Estimates, from a fitted model

Columns: ML-estimated melting point [kelvin]; ML-estimated thermal conductivity [W/(m K)]; ML-estimated volume per atom [Å³/atom]; ML-estimated hardness H [HV]; ML-estimated linear thermal expansion coefficient [ppm/°C]
ScI3: 1000 1.2 38.3 105 25
Rb0.42Cs0.58Cl: 880 0.8 36.4 17.8 42
LiBr0.7Cl0.3: 810 1.4 19.87 29.9 47
Cs3TeICl8: 720 0.37 33.7 70 44
LuSi2BO7: 1900 5.0 11.25 1221 3.5
F6PdSr: 860 1.4 13.29 256 20
MnRb3Br5: 770 0.78 36.1 33.9 34
Sn2TmLiBaS7: 1200 0.71 23.6 267 14